Values estimated by a neural network for possibly hypothetical materials:

[ML-DFT (r2SCAN)] CuYS2 (Pnma): E_form = -1.60 eV per atom
[ML-r2SCAN, quasi-harmonic to first order] Ni2GaGe (Pmm2): αV/3 at room temperature (r2SCAN) = 13.4 10⁻⁶/K
[ML-DFT (r2SCAN)] Mg3Au2Zn (P-3m1), (10-11) surface: vacuum work function = 3.83 eV
[ML-r2SCAN+U+rVV10] CoHNO3·H2O (Pca21): modulus of rigidity = 18.3 GPa
[ML-DFT (r2SCAN)] CuGa8Zn2Al (C2/m): intraband plasma frequency = 7.04 eV
[ML-RPBE] Bi3CuZr5 (11-22) (P63/mcm): RPBE ΔE_ads(*O) = -2.65 eV
[ML-r2SCAN+rVV10] Rh4SnGa3Sr4 (001) (P-1): vacuum work function = 2.83 eV
[ML-HSE06+SOC] InAs1−xSbx (x = 0.25)/InAs1−xPx (x = 0.9375) on InP(001) (remark: this method failed a lab check): conduction band step from the first layer to the second layer = 0.37 eV
[ML-DFT (r2SCAN)] Ti5V2Se9 (100) (P4/mmm): surface formation energy = 0.57 J m⁻²
[ML-hybrid DFT (HSE06)] magnesium scandium selenide (Cmcm), Se_Sc defect (remark: further charges may be stable): ε(0/-) − Ev = 0.82 eV
[ML-hybrid DFT (HSE06)] glassy As21Se21S58 (remark: a learned potential made the glass): predicted Eg (without band tails) = 2.62 eV
[ML-r2SCAN+rVV10] glassy Bi0.83Sc0.17O1.286N0.143 (remark: a learned potential made the glass): mass density = 7.69 g/cm^3
[ML-DFT (r2SCAN)] AuPdMgBa (R3m): bulk modulus K = 47.0 GPa
[ML-r2SCAN+rVV10 with HSE06 band edges] P63mc GaN(10-10) on Immm Sr2PdO3(001): valence band step from the substrate to the film = 0.08 eV
[ML-r2SCAN+rVV10 with HSE06 band edges] monolayer BiOBr on Cu(111) (remark: this method failed a lab check): electron Schottky barrier = -0.41 eV
[ML-r2SCAN with HSE06 band edges] WIr3 contact on gallium nitride (0001) (remark: this method failed a lab check): electron Schottky barrier = 1.66 eV